Estimates, from a fitted model

# ML-estimated Debye characteristic temperature [K]; ML-estimated average atomic volume [Å^3]; ML-estimated formation enthalpy per atom [eV per atom]
Ir0.828Sc0.072Sb0.84Se = 290 20.3 -0.57
P₄N₂B = 460 15.47 -0.21
Zr₆Ga₆FeH₂O₂₃ = 530 11.02 -2.80
niobium copper silicide (NbCuSi) = 470 14.14 -0.49
intermetallic ZrWNb = 280 19.14 -0.07
manganese chloride (MnCl₄) = 190 24.6 -0.97
ErCuGe2 = 310 17.91 -0.58
Li₂H₆C₄PtN₄O₃ = 270 11.88 -0.57